# Machine-learning estimates for known or invented materials (not simulated directly)

Rb3TlBr4 in I4/mmm by ML-r2SCAN+rVV10 shifted to the HSE06 gap => absorption threshold for vertical transitions at α = 10 μm⁻¹ 4.5 eV